Neural-network predictions (not simulated directly):

With ML-r2SCAN meta-GGA, we obtain for Ag2Pd4Pt3 (I-42m) an average linear thermal expansivity at T = 300 K of 11.9 ppm/°C. With ML-r2SCAN meta-GGA, we obtain for Y2TiTaSi2 (P-4m2) an average linear thermal expansivity at T = 300 K of 7.8 ppm/°C. With ML-r2SCAN, quasi-harmonic to first order, we obtain for MgSiP2 (I-42d) an average linear CTE at 300 K (r2SCAN) of 4.1 ppm/°C. Calculations on GaGe4Pt (Pnma) with ML-r2SCAN meta-GGA yield an average linear thermal expansivity at T = 300 K of 9.6 ppm/°C. With ML-r2SCAN, quasi-harmonic to first order, we obtain for BeCu2SnGeSe5S (P2/c) an average linear CTE at 300 K (r2SCAN) of 10.4 ppm/°C. Calculations on Nd3V3CrCoB7 (Cm) with ML-r2SCAN, quasi-harmonic to first order yield an average linear CTE at 300 K (r2SCAN) of 7.3 ppm/°C. Calculations on hexagonal palladium silicide with ML-r2SCAN meta-GGA yield an average linear thermal expansivity at T = 300 K of 13.2 ppm/°C. Calculations on Rb2SrP2O6 (C2/m) with ML-r2SCAN meta-GGA yield an average linear thermal expansivity at T = 300 K of 15.5 ppm/°C. Calculations on V2N (divanadium nitride) (P-31m) with ML-r2SCAN meta-GGA yield an average linear thermal expansivity at T = 300 K of 5.8 ppm/°C. With ML-r2SCAN meta-GGA, we obtain for Mn4B3N (P-6m2) an average linear thermal expansivity at T = 300 K of 7.5 ppm/°C. With ML-r2SCAN, quasi-harmonic to first order, we obtain for Hg4Ti8N7 (P-3m1) an average linear CTE at 300 K (r2SCAN) of 10.2 ppm/°C. With ML-r2SCAN, quasi-harmonic to first order, we obtain for TaVCS2 (Pnma) an average linear CTE at 300 K (r2SCAN) of 8.5 ppm/°C. Calculations on LaGeAlO5 (P3_1) with ML-r2SCAN, quasi-harmonic to first order yield an average linear CTE at 300 K (r2SCAN) of 4.6 ppm/°C. With ML-r2SCAN, quasi-harmonic to first order, we obtain for CaGaCoNi5 (P3m1) an average linear CTE at 300 K (r2SCAN) of 12.4 ppm/°C. With ML-r2SCAN meta-GGA, we obtain for Li2ZnGeS4 (I-4) an average linear thermal expansivity at T = 300 K of 10.9 ppm/°C. With ML-r2SCAN meta-GGA, we obtain for Ge7PtO16 (I222) an average linear thermal expansivity at T = 300 K of 4.5 ppm/°C. Calculations on Os3Ge4As3 (Im-3m) with ML-r2SCAN meta-GGA yield an average linear thermal expansivity at T = 300 K of 7.3 ppm/°C. Calculations on Ca2SiO4 (C2S) (Pnma) with ML-r2SCAN meta-GGA yield an average linear thermal expansivity at T = 300 K of 7.9 ppm/°C. With ML-r2SCAN meta-GGA, we obtain for Zr8Ga6Sb3N7 (P4/mmm) an average linear thermal expansivity at T = 300 K of 10.8 ppm/°C. With ML-r2SCAN meta-GGA, we obtain for Sb2Te3AsS9 (C2/c) an average linear thermal expansivity at T = 300 K of 19.4 ppm/°C. Calculations on H37C31N3O8 (Fddd) with ML-r2SCAN meta-GGA yield an average linear thermal expansivity at T = 300 K of 23.2 ppm/°C. With ML-r2SCAN meta-GGA, we obtain for Co21Ge2P6 (Amm2) an average linear thermal expansivity at T = 300 K of 12.4 ppm/°C. With ML-r2SCAN, quasi-harmonic to first order, we obtain for Co2TaO5(OH) (Pmn2_1) an average linear CTE at 300 K (r2SCAN) of 6.2 ppm/°C. With ML-r2SCAN, quasi-harmonic to first order, we obtain for AlV6AsC (P4/mmm) an average linear CTE at 300 K (r2SCAN) of 7.0 ppm/°C. Calculations on ZrSn3Se8 (P2/m) with ML-r2SCAN, quasi-harmonic to first order yield an average linear CTE at 300 K (r2SCAN) of 13.5 ppm/°C. Calculations on Th8ZrAl4V8Pd3 (P4mm) with ML-r2SCAN, quasi-harmonic to first order yield an average linear CTE at 300 K (r2SCAN) of 9.6 ppm/°C. Calculations on Ga2AlBS4 (I-4) with ML-r2SCAN, quasi-harmonic to first order yield an average linear CTE at 300 K (r2SCAN) of 7.8 ppm/°C. With ML-r2SCAN, quasi-harmonic to first order, we obtain for HfRu5 (F-43m) an average linear CTE at 300 K (r2SCAN) of 7.4 ppm/°C. With ML-r2SCAN meta-GGA, we obtain for Ta3W (Immm) an average linear thermal expansivity at T = 300 K of 5.6 ppm/°C. Calculations on Pb2TiSnO6 (R3) with ML-r2SCAN meta-GGA yield an average linear thermal expansivity at T = 300 K of 7.3 ppm/°C. With ML-r2SCAN meta-GGA, we obtain for MnRh5S (P4/mmm) an average linear thermal expansivity at T = 300 K of 10.5 ppm/°C. With ML-r2SCAN meta-GGA, we obtain for Hf3GeSi (Cmmm) an average linear thermal expansivity at T = 300 K of 7.5 ppm/°C.